Properties predicted by machine learning for real and hypothetical materials (not first-principles results).

Compound	Symmetry	Case	Method	Remark	Ionization energy [eV]
Bi2YK3Se6	C2/m, no. 12	(131) slab, from the bulk band edges	ML-r²SCAN+rVV10	-	4.89
InK3Se3	C2/m, no. 12	(001) slab, from the bulk band edges	ML-r²SCAN+rVV10	-	4.60
TaCuF8	Cmcm, no. 63	(001) slab, from the bulk band edges	ML-r²SCAN	-	10.37
PoO4Se	Ima2, no. 46	(141) slab, from the bulk band edges	ML-r²SCAN	-	6.64
monoclinic MnSO3·3H2O	-	(001) slab, from the bulk band edges	ML-r²SCAN+U+rVV10	-	5.89
Sc2Te3	R-3m, no. 166	(0001) slab, from the bulk band edges	ML-r²SCAN	-	5.65
Cd7P10	Fdd2, no. 43	(311) slab, from the bulk band edges	ML-r²SCAN+rVV10	-	5.26
Ta2RuPtSn2	P2/m	(001) surface, from the bulk band edges	ML-r²SCAN	-	4.82
TlSbO3	P-31c, no. 163	(0001) slab, from the bulk band edges	ML-HSE06	-	5.58
In5Bi3S12	C2/m, no. 12	(10-1) slab, from the bulk band edges	ML-r²SCAN	-	6.32
CoRuAs4	P-1	(01-1) surface, from the bulk band edges	ML-HSE06	-	5.31
NiZn2Mg5Te8	Imm2, no. 44	(010) slab, from the bulk band edges	ML-r²SCAN	-	5.43
Mg2OTe	I-42d, no. 122	(110) slab, from the bulk band edges	ML-HSE06	-	5.68
PrPS4	I41/acd, no. 142	(101) slab, from the bulk band edges	ML-r²SCAN	4f levels left out	6.13
Ge2Y2Se5	P-3m1, no. 164	(01-13) slab, from the bulk band edges	ML-r²SCAN+rVV10	-	4.89
Ba3Si2O5Br4	P4212	(001) surface, from the bulk band edges	ML-HSE06	-	6.91
InAl2N3	Cmc21	(130) surface, from the bulk band edges	ML-r²SCAN	-	5.84
Na3As	P63cm, no. 185	(10-10) slab, from the bulk band edges	ML-HSE06	-	2.85
FeDyO3	Pm-3m, no. 221	(211) slab, from the bulk band edges	ML-HSE06	4f levels left out	6.71
Be2SiSe4	I-4, no. 82	(110) slab, from the bulk band edges	ML-HSE06	-	6.85
UNiZn2O6	P21/c, no. 14	(11-3) slab, from the bulk band edges	ML-r²SCAN+U	-	6.58
Al4GeP2Te	C2/c, no. 15	(11-2) slab, from the bulk band edges	ML-r²SCAN+rVV10	-	5.22
AgDy3GeS7	P63, no. 173	(11-20) slab, from the bulk band edges	ML-HSE06	4f levels left out	5.33
Cs2SeO4	Pnma	(010) surface, from the bulk band edges	ML-HSE06	-	7.81
In2SiF6	Fm-3m, no. 225	(311) slab, from the bulk band edges	ML-r²SCAN+U	-	6.91
ZrCoF6	R-3m, no. 166	(01-12) slab, from the bulk band edges	ML-r²SCAN+U	-	7.89
AgOCN	C2/c, no. 15	(100) slab, from the bulk band edges	ML-HSE06	-	6.74
ZnOF3	P212121	(001) surface, from the bulk band edges	ML-r²SCAN+U	-	8.69
CrO3	Imm2, no. 44	(010) slab, from the bulk band edges	ML-r²SCAN	-	8.81
MoSrO4	C2/m, no. 12	(110) slab, from the bulk band edges	ML-HSE06	-	7.62
SnMgF6	Fm-3m, no. 225	(111) slab, from the bulk band edges	ML-HSE06	-	12.06
Cr5FrSe8	C2/m, no. 12	(201) slab, from the bulk band edges	ML-HSE06	-	4.87